Surrogate-model predictions

At the ML-estimated r2SCAN+rVV10 level, SrHfO₃(001) grown on BeS(110) shows a work of separation of 1.8 J/m².
At the ML-estimated r2SCAN+rVV10 level, Fm-3m Li2O(111) on Pca21 CoAsS(100) shows a work of separation of 0.4 J/m².
At the ML-estimated r2SCAN+rVV10 level, LuMg(100) grown on Mo₃Si(100) shows a work of separation of 3.4 J/m².
At the ML-estimated r2SCAN+rVV10 level, Pt₃Te₄(0001) grown on TiGe₂(010) shows a work of separation of 0.8 J/m².